Estimates for ideal, clean interfaces

formula	functional	work of interfacial separation [J/m^2]
GaAs(110) with a CdSnP2(110) overlayer	ML-estimated r2SCAN+rVV10	1.7